Surrogate-model predictions

* film of hexagonal Sm (0001) on fluorite-type DyH2 (111): surrogate r2SCAN+rVV10 work of interfacial separation 1.87 J/m²
* film of AlB2-type ThNi2 (0001) on orthorhombic BaCl2 (001): surrogate r2SCAN+rVV10 (remark: this method failed a lab check: work of separation) work of interfacial separation 0.65 J/m²
* film of hexagonal TaS2 (0001) on orthorhombic ScGe (111): surrogate r2SCAN+rVV10 work of interfacial separation 1.21 J/m²
* film of hexagonal Zr5Si3 (10-10) on monoclinic Pd7Se2 (001): surrogate r2SCAN+rVV10 work of interfacial separation 4.05 J/m²
* film of CsCl-type SmRh (111) on monoclinic In2Ge2O7 (010): surrogate r2SCAN+rVV10 (remark: this method failed a lab check: work of separation) work of interfacial separation 3.17 J/m²
* film of hexagonal PdTe (10-10) on tetragonal Ti5Se4 (100): surrogate r2SCAN+rVV10 work of interfacial separation 1.09 J/m²
* I4/mmm TiAl3(001) on Fm-3m Ag(111): surrogate r2SCAN+rVV10 work of interfacial separation 2.48 J/m²
* film of tetragonal WSi2 (110) on cubic Co2MnGa (110): surrogate r2SCAN+rVV10 work of interfacial separation 4.19 J/m²